Properties predicted by machine learning for materials that may not exist (not calculations).

Crystal & Symmetry & Theory & Resistivity times mean free path [×10⁻¹⁶ Ω m²] \\
\hline
La$_6$FeCo$_{15}$Si$_{15}$Ir & #123 & ML-DFT (r2SCAN) & 22.3 \\
CoGe & #62 & ML-DFT (r2SCAN) & 33.5 \\
La6Sr2Si & Amm2 & ML-DFT (r2SCAN) & 45.9 \\
YMg$_5$ & #65 & ML-DFT (r2SCAN) & 15.1 \\